Estimated by a model fitted to DFT

estimated r2SCAN+rVV10 predicts that ThNi2 (0001) [P6/mmm] with a Cu2GeTe3 (101) [Imm2] overlayer has a work of interfacial separation of 2.66 J/m².
estimated r2SCAN+rVV10 gives Hf (0001) [P6_3/mmc] with an YPt3 (111) [Pm-3m] overlayer a work of interfacial separation of 4.58 J/m².
estimated r2SCAN+rVV10 gives NbRuSb (110) [F-43m] with a Ti6O (0001) [P-31c] overlayer (remark: this method failed a lab check: work of separation) a work of interfacial separation of 3.89 J/m².
estimated r2SCAN+rVV10 predicts that GeO2 (01-11) [P3_121] with a SmRh (100) [Pm-3m] overlayer (remark: this method failed a lab check: work of separation) has a work of interfacial separation of 3.68 J/m².
estimated r2SCAN+rVV10 predicts that InN (11-20) [P6_3mc] with a TiN (100) [Fm-3m] overlayer (remark: this method failed a lab check: work of separation) has a work of interfacial separation of 2.04 J/m².
estimated r2SCAN+rVV10 gives Bi2TeO6 (010) [Cmce] with a B13C2 (01-12) [R-3m] overlayer (remark: this method failed a lab check: work of separation) a work of interfacial separation of 3.92 J/m².
estimated r2SCAN+rVV10 gives GaGeTe (0001) [R-3m] with a Li2Te (111) [Fm-3m] overlayer a work of interfacial separation of 0.22 J/m².
estimated r2SCAN+rVV10 gives P63/mmc Nd(0001) on P213 PdGa(100) a work of interfacial separation of 2.67 J/m².
estimated r2SCAN+rVV10 predicts that Sb2Te (0001) [P-3m1] with a NiGe (001) [Pnma] overlayer has a work of interfacial separation of 0.93 J/m².
estimated r2SCAN+rVV10 gives Ag3PS4 (100) [Pmn2_1] with a Nb (100) [Im-3m] overlayer (remark: this method failed a lab check: work of separation) a work of interfacial separation of 3.65 J/m².
estimated r2SCAN+rVV10 predicts that Ga (100) [Cmce] with a Nb3Sn (111) [Pm-3n] overlayer has a work of interfacial separation of 3.26 J/m².
estimated r2SCAN+rVV10 predicts that Ti2O (01-11) [P-3m1] with a Nb2Se (100) [C2/m] overlayer has a work of interfacial separation of 2.41 J/m².
estimated r2SCAN+rVV10 predicts that Fd-3m YRh2(110) on P63mc AlN(11-20) (remark: this method failed a lab check: work of separation) has a work of interfacial separation of 2.33 J/m².
estimated r2SCAN+rVV10 predicts that TlSbTe2 (0001) [R-3m] with a TaC (100) [Fm-3m] overlayer (remark: this method failed a lab check: work of separation) has a work of interfacial separation of 0.49 J/m².
estimated r2SCAN+rVV10 gives Fm-3m PbF2(111) on F-43m BeTe(111)A a work of interfacial separation of 1.22 J/m².
estimated r2SCAN+rVV10 gives Fm-3m Pd(100) on Im-3m Li(100) a work of interfacial separation of 3.3 J/m².
estimated r2SCAN+rVV10 predicts that Ti-terminated TiB2 (0001) with a Zn (0001) overlayer (remark: this method has passed no lab check, and failed one on pairs that react) has a work of separation (WoS) of 3.54 J/m².
estimated r2SCAN+rVV10 gives SrZrO3 (100) [Pm-3m] with a PdCoO2 (01-12) [R-3m] overlayer (remark: this method failed a lab check: work of separation) a work of interfacial separation of 1.75 J/m².
estimated r2SCAN+rVV10 predicts that PdTe (10-10) [P6_3/mmc] with a PaAs2 (001) [P4/nmm] overlayer has a work of interfacial separation of 0.67 J/m².
estimated r2SCAN+rVV10 gives diamond-structured C (001) with a Bi (0001) overlayer (remark: this method failed its lab check) a work of separation (WoS) of 0.69 J/m².
estimated r2SCAN+rVV10 gives NbO (100) [Pm-3m] with a TiSe2 (0001) [P-3m1] overlayer a work of interfacial separation of 1.94 J/m².
estimated r2SCAN+rVV10 gives LaSeF (10-10) [P6_3/mmc] with a NbAu2 (10-11) [P6/mmm] overlayer (remark: this method failed a lab check: work of separation) a work of interfacial separation of 0.96 J/m².
estimated r2SCAN+rVV10 gives SnO2 (100) [P4_2/mnm] with a BaSrTi2O6 (100) [I4mm] [perovskite (110)] overlayer a work of interfacial separation of 1.81 J/m².
estimated r2SCAN+rVV10 predicts that YNi2 (100) [Fd-3m] with a Ni3Sn4 (100) [C2/m] overlayer has a work of interfacial separation of 3.13 J/m².
estimated r2SCAN+rVV10 predicts that InTe (111) [Fm-3m] with a Pd3Te2 (021) [Cmcm] overlayer has a work of interfacial separation of 1.55 J/m².
estimated r2SCAN+rVV10 predicts that I4/mmm Gd2BiO2(103) on P-6m2 NbN(10-12) has a work of interfacial separation of 2.73 J/m².
estimated r2SCAN+rVV10 predicts that R-3m Y2C(0001) on Pm-3m FeRh(100) has a work of interfacial separation of 3.47 J/m².
estimated r2SCAN+rVV10 predicts that C (0001) [P6_3/mmc] with a LuMg (111) [Pm-3m] overlayer has a work of interfacial separation of 1.16 J/m².
estimated r2SCAN+rVV10 predicts that Lu (10-10) [P6_3/mmc] with a TiAl3 (001) [I4/mmm] overlayer has a work of interfacial separation of 3.14 J/m².
estimated r2SCAN+rVV10 predicts that SrCaGe (001) [Pnma] with a La2BiO2 (101) [I4/mmm] overlayer (remark: this method failed a lab check: work of separation) has a work of interfacial separation of 1.27 J/m².
estimated r2SCAN+rVV10 gives I4/mmm NbGa3(001) on Fd-3m HfMo2(111) a work of interfacial separation of 4.63 J/m².
estimated r2SCAN+rVV10 predicts that CoSi (001) with an Al (001) overlayer (remark: this method has passed no lab check, and failed one on pairs that react) has a work of separation (WoS) of 2.84 J/m².